Surrogate-model predictions

Calculations on the nearest-neighbour configuration of Cl on the O sublattice and Se on the O sublattice in alpha-Al2O3 with ML-predicted HSE06 yield a Fermi-level-dependent binding energy at mid-gap of 0.37 eV.
With estimated HSE06, we obtain for a complex of nitrogen in place of one oxygen atom and a hafnium vacancy in HfZrO4 in Pc (an ordered alloy) an energy released by the reaction N_O(-1) + v_Hf(-2) → N_O–v_Hf(-3) of 1.56 eV.
Calculations on P on O's site next to Si on In's site in bixbyite In2O3 with ML-estimated HSE06 yield a fixed-charge binding energy for P_O(+1) + Si_In(+1) → P_O–Si_In(+2) of 1.2 eV.
Calculations on the first-neighbour pair formed by Fe at an interstitial site and Mn occupying one Zn site in wurtzite ZnO in P63mc with surrogate HSE06 yield a binding energy of the neutral pair of 0.5 eV.
With estimated r2SCAN, we obtain for La(Ga) diffusing via V(Ga) [-3] in Ga2O3 (β-phase) a diffusion barrier of 2.24 eV.
Calculations on a Zn atom occupying a Be site beside a Ga atom occupying a Be site in wurtzite BeO with surrogate HSE06 yield an energy lowering upon pairing, Ga_Be(+1) + Zn_Be(0) → Ga_Be–Zn_Be(+1) of -0.06 eV.
With ML-HSE06, we obtain for C on O's site next to Y on Ti's site in rutile TiO2 in P42/mnm (remark: shallow levels aren't counted) a transition level above valence band (+5/+3) of 2.17 eV.
With estimated HSE06, we obtain for Zn on C's site next to interstitial H in 4H-SiC in P63mc a binding energy for Zn_C(-1) + H_i(+1) → Zn_C–H_i(0) of 1.92 eV.
With estimated r2SCAN, we obtain for interstitial Zr atoms, q = +4 in GaN (wurtzite) a migration enthalpy of 1.71 eV.
With estimated r2SCAN, we obtain for the +2 state of Sn(i) in ZnSe in F-43m (zinc-blende) a migration barrier of 0.99 eV.
Calculations on the 1NN complex of one H atom in an interstitial position with the Mo-on-Y substitution in cubic Y2O3 with estimated HSE06 yield an association energy for Mo_Y(+1) + H_i(-1) → Mo_Y–H_i(0) of 0.79 eV.
With ML-HSE06, we obtain for a complex of Be on the Zr site and a C_i interstitial in monoclinic ZrO2 (remark: shallow levels aren't counted) a -2/-4 charge-state transition energy above the VBM of 4.42 eV.
Calculations on the nearest-neighbour pair of Ga occupying one Si site and the Zn-on-Si substitution in alpha-quartz SiO2 in P3221 with ML-predicted HSE06 (remark: shallow levels aren't counted) yield a transition level above valence band (+1/0) of 0.39 eV.
With estimated HSE06, we obtain for the nearest-neighbour configuration of the N vacancy and an interstitial Na atom in wurtzite AlN (remark: shallow levels aren't counted) a position of the +1/0 level above the VBM of 3.63 eV.
With ML-predicted DFT (r2SCAN), we obtain for vanadium migration by the interstitial mechanism in Si2N2O in Cmc21 (orthorhombic, charge 0) a migration barrier of 0.77 eV.
With surrogate HSE06, we obtain for one N atom in place of a host O atom next to the N_i defect in m-HfO2 a binding energy for N_O(-1) + N_i(-1) → N_O–N_i(-2) of -0.09 eV.
Calculations on the C_As–V_As complex carrying total charge +2 in AlAs in F-43m (zinc-blende) with surrogate r2SCAN yield a long-range migration barrier of 2.37 eV.
With estimated HSE06, we obtain for C on the Ga sublattice adjacent to Ba occupying one Ga site in zinc-blende GaAs (remark: shallow levels aren't counted) a +1/0 level, VBM-referenced of 0.24 eV.
Calculations on interstitial Hf atoms in charge state +1 in bulk 2H-WS2 with estimated HSE06 yield a migration barrier of 1.75 eV.
Calculations on the +1 state of diffusing Ga interstitials in fluorite CaF2 with ML-HSE06 yield a migration energy of 1.11 eV.
With surrogate HSE06, we obtain for substitutional Be on the Ga site in the first coordination shell of one Hf atom in place of a host In atom in InGaZnO4 in P2/m (an ordered alloy) a binding energy (positive if they attract) (Be_Ga(-1) + Hf_In(+1) → Be_Ga–Hf_In(0)) of 0.4 eV.
With surrogate HSE06, we obtain for the Nb_La substitutional defect and interstitial O on neighbouring sites in hexagonal La2O3 (remark: shallow levels aren't counted) a transition level above valence band (+3/+2) of 0.44 eV.
Calculations on the Y_Sc-Zr_Sc pair in bixbyite Sc2O3 with estimated HSE06 yield an energy lowering upon pairing, Y_Sc(0) + Zr_Sc(-1) → Y_Sc–Zr_Sc(-1) of 0.2 eV.
With estimated HSE06, we obtain for Be substituting Si and migrating via a Si vacancy in charge state +2 in Si in Fd-3m (diamond-cubic) a rate-limiting migration barrier of 1.62 eV.